Al₄Ni₂ScY (Amm2), interchange of one Al atom and one Y atom, charge: 0
functional: ML-DFT-r2SCAN
formation energy of a pair of neighbouring anti-site defects: 2.19 eV

Am₆AsO₆Sb (Cmmm), interchange of one Am atom and one Sb atom, charge: 0
functional: ML-DFT-r2SCAN
formation energy of a pair of neighbouring anti-site defects: 4.61 eV